Surrogate-model predictions

crystal, functional, remark, work of separation [J/m²]
film of P63/mmc zirconium(10-10) on R-3m RbLuSe2(10-14), surrogate r²SCAN+rVV10, this method failed a lab check: work of separation, 1.15
film of P63/mmc Nb2AlC(0001) on P63/mmc lithium peroxide (0001), surrogate r²SCAN+rVV10, this method failed a lab check: work of separation, 9.42
C2/m Pt3Si(110) on P4/mmm CuAu(101), surrogate r²SCAN+rVV10, -, 3.03
bismuth(0001)/molybdenum monocarbide (10−11) (tungsten carbide structure) interface, surrogate r²SCAN+rVV10, "this method has passed no lab check, and failed one on pairs that react", 1.35
titanium nitride (001)/V-terminated vanadium diboride (0001) (aluminium diboride structure) interface, surrogate r²SCAN+rVV10, "this method has passed no lab check, and failed one on pairs that react", 3.18
Pmmn Ag3Sn(100) on Fm-3m Rh(111), surrogate r²SCAN+rVV10, -, 3.01
film of P-4m2 AlGaAs2(100) [zincblende (110)] on Cc copper germanium selenide (010), surrogate r²SCAN+rVV10, -, 1.64
P4/mcc TaTe4(100) on I-42d ZnGeAs2(110), surrogate r²SCAN+rVV10, this method failed a lab check: work of separation, 0.48